These calculated values have been blurred a little, so none is exact.

[approximate LDA (Quantum ESPRESSO, on a learned potential's structure)] The segregation energy per defect for the Ru (21-30) grain boundary with S at interstitial site 1 is about -2.73 eV.
The approximate HSE prediction for the binding energy (positive if they attract) (Fermi level at the valence band's top) of As on N's site next to Ca on Ga's site in wurtzite GaN (P63mc) (remark: As_N–Ca_Ga(+4) can rearrange into a lower defect; As_N–Ca_Ga(+4) may not be converged; As_N–Ca_Ga can rearrange into a lower defect; the host may rearrange around As_N–Ca_Ga(+4)) is about 2.32 eV.
Note that the approximate r²SCAN segregation energy at the deepest site for the Cu impurity in Ti at T = 450 K is -0.29 eV.
In this work, the binding energy (positive if they attract) (between neutral defects) for a complex of an oxygen dopant on a carbon site and a sulfur dopant on a carbon site (O_C–S_C) in 4H-SiC (P6_3mc) at the approximate HSE level is 1.08 eV.
Using approximate HSE, we find that the binding energy (positive if they attract) (Fermi level at the conduction band's bottom) for F on O's site next to N on O's site in cubic Y2O3 (Ia-3) is -0.16 eV.
